Surrogate-model predictions

formula, method, remark, result
I4/mmm Gd2BiO2(103) on R-3m Ba3Nb2O8(01-12), ML-estimated r²SCAN+rVV10, this method failed a lab check: work of separation, work of separation (WoS) 1.12 J/m^2
Pm3̄m YPd₃(111) on top of P3̄m1 Sb₂Te(0001), ML-estimated r²SCAN+rVV10, -, work of separation (WoS) 1.64 J/m^2
Pm-3m Sc3InN(110) on Imma Zn2SnO4(100) [spinel (110)], ML-estimated r²SCAN+rVV10, this method failed a lab check: work of separation, work of separation (WoS) 3.66 J/m^2
Fm3̄m PbTe(100) on top of I4̄2d CuPN₂(101), ML-estimated r²SCAN+rVV10, -, work of separation (WoS) 1.55 J/m^2
Pm3̄m MgPd(100) on top of P6₃/mmc C(0001), ML-estimated r²SCAN+rVV10, -, work of separation (WoS) 0.73 J/m^2
C2/m NbTe₂(101̄) on top of P3₁21 Te(101̄0), ML-estimated r²SCAN+rVV10, this method failed a lab check: work of separation, work of separation (WoS) 0.24 J/m^2
F4̄3m ScPtSb(110) on top of F4̄3m ScAuSn(110), ML-estimated r²SCAN+rVV10, -, work of separation (WoS) 3.25 J/m^2
Fd3̄m YPt₂(111) on top of Fm3̄m HfB₁₂(111), ML-estimated r²SCAN+rVV10, -, work of separation (WoS) 4.79 J/m^2
R3̄m RbHoSe₂(0001) on top of P6₃/mmc LaSeF(101̄2), ML-estimated r²SCAN+rVV10, -, work of separation (WoS) 0.49 J/m^2
Ag(111) on top of brookite-structured TiO₂(110), ML-estimated r²SCAN+rVV10, this method failed a lab check: a work of adhesion's change between two substrates, interfacial cleavage energy 0.71 J/m^2
Fm3̄m Pd(110) on top of R32 Ni₃Se₂(101̄1), ML-estimated r²SCAN+rVV10, -, work of separation (WoS) 2.23 J/m^2
C2/c Cu₆Sn₅(100) on top of C2/m TaTe₂(201̄), ML-estimated r²SCAN+rVV10, -, work of separation (WoS) 0.71 J/m^2